Surrogate-model predictions

[surrogate HSE06] silicon, complex of Pd in place of one Si atom and a N_i interstitial: binding energy (positive if they attract) (Pd_Si(-1) + N_i(0) → Pd_Si–N_i(-1)) = 1.5 eV
[surrogate HSE06] bulk 2H-WS2, substitutional Cl on the S site with substitutional Ba on the W site as its nearest neighbour: equilibrium binding energy at mid-gap = 1.6 eV
[ML-HSE06] zinc-blende ZnS (F-43m), complex of a Na atom occupying a Zn site and Ti replacing a Zn atom: binding energy for E_F pinned at the conduction band's bottom = 0.06 eV
[surrogate HSE06] α-SnO, N on the O site beside Hf at a Sn site: binding energy (Fermi level at the conduction band's bottom) = -0.01 eV
[ML-predicted HSE06] Si2N2O (Cmc21), complex of Y occupying one Si site and C on the N sublattice at nearest-neighbour separation: binding energy associated with C_N(0) + Y_Si(-1) → C_N–Y_Si(-1) = -0.15 eV
[estimated HSE06] quartz-type GeO2, vacant Ge site paired with interstitial Cr: E_B (neutral) = 6.32 eV
[estimated HSE06] cubic GaAs, complex of Ga replacing an As atom and Mg substituting for Ga: energy released by the reaction Ga_As(-1) + Mg_Ga(-1) → Ga_As–Mg_Ga(-2) = -0.32 eV
[surrogate HSE06] rock-salt MgO, Ge_Mg-Na_i pair: energy lowering upon pairing, Ge_Mg(+2) + Na_i(+1) → Ge_Mg–Na_i(+3) = -0.7 eV
[estimated HSE06] crystalline InGaZnO4, with Ga and Zn ordered in rows, nearest-neighbor pair of a Sn_Zn substitution and Re replacing an In atom: binding energy (positive if they attract) (between neutral defects) = 0.16 eV
[ML-HSE06] diamond, Ru on C's site next to interstitial Cu: binding energy (positive if they attract) (Ru_C(0) + Cu_i(0) → Ru_C–Cu_i(0)) = 2.56 eV
[ML-HSE06] tetragonal SrTiO3 (I4/mcm), Fe atom occupying a Ti site paired with substitutional In on the Ti sublattice: energy released by the reaction Fe_Ti(+1) + In_Ti(-1) → Fe_Ti–In_Ti(0) = 0.03 eV
[estimated HSE06] 4H-SiC, complex of an Au_C substitution and P replacing a Si atom: energy gain upon Au_C(-2) + P_Si(+1) → Au_C–P_Si(-1) = 2.01 eV